Estimated by a model fitted to DFT

formula	theory	remark	work of separation [J/m²]
Cmcm HfGe2(010) on Pnma SrRuO3(010)	ML-estimated r2SCAN+rVV10	-	4.45
hexagonal PdTe(0001) grown on tetragonal CuBSe<sub>2</sub>(110)	ML-estimated r2SCAN+rVV10	this method failed a lab check: work of separation	0.93